Properties predicted by machine learning for real and hypothetical materials (not calculations):

When monoclinic Ca2Y3NiF15 (P21, No. 4) is calculated with ML-r²SCAN+rVV10, the estimated lowest direct bandgap including spin-orbit interaction is 4.25 eV.

When rhombohedral Cs2RbRh3F12 (R-3m, No. 166) is calculated with ML-r2SCAN, the estimated lowest direct bandgap including spin-orbit interaction is 1.44 eV.

We ran ML-HSE06 on Pa(SO4)2F (P-3m1) and found that its estimated lowest direct bandgap including spin-orbit interaction is 3.45 eV.

When H2TaO3F (I4mm) is calculated with ML-r2SCAN, the estimated lowest direct bandgap including spin-orbit interaction is 3.95 eV.

We ran ML-r2SCAN on monoclinic K4Ca3B3Ru3O17 (C2/m, No. 12) and found that its estimated lowest direct bandgap including spin-orbit interaction is 1.02 eV.

When monoclinic Cs3Ba2PaS6 (P21/c, No. 14) is calculated with ML-r²SCAN+rVV10, the estimated lowest direct bandgap including spin-orbit interaction is 2.12 eV.

When monoclinic C10H20I2N2O2Ge2 (P21/c, No. 14) is calculated with ML-HSE06, the estimated lowest direct bandgap including spin-orbit interaction is 4.04 eV.

When K2BeCl4 (P21/m) is calculated with ML-r²SCAN+rVV10, the estimated lowest direct bandgap including spin-orbit interaction is 6.22 eV.

We ran ML-HSE06 on BaSrTlSbO6 (F-43m) and found that its estimated lowest direct bandgap including spin-orbit interaction is 1.58 eV.

We ran ML-r²SCAN+rVV10 on trigonal Cs3Sb2Br3I6 (P-3m1, No. 164) and found that its estimated lowest direct bandgap including spin-orbit interaction is 1.54 eV.

We ran ML-HSE06 on orthorhombic Ni3TeO6 (C2221, No. 20) and found that its estimated lowest direct bandgap including spin-orbit interaction is 2.91 eV.

When Tl2CeYS4 (P2/m) is calculated with ML-r²SCAN+rVV10, the estimated lowest direct bandgap including spin-orbit interaction is 0.72 eV.

We ran ML-r²SCAN+rVV10 on monoclinic Ca6S5O (C2/m, No. 12) and found that its estimated lowest direct bandgap including spin-orbit interaction is 3.25 eV.

When monoclinic NaY(IO3)4 (Cc, No. 9) is calculated with ML-r²SCAN+rVV10, the estimated lowest direct bandgap including spin-orbit interaction is 3.86 eV.

When monoclinic K4Rb2Th3Cu6Se12 (P21, No. 4) is calculated with ML-r2SCAN, the estimated lowest direct bandgap including spin-orbit interaction is 1.36 eV.

When Ba6Hf8PaNb7O42 (C2) is calculated with ML-r2SCAN, the estimated lowest direct bandgap including spin-orbit interaction is 3.67 eV.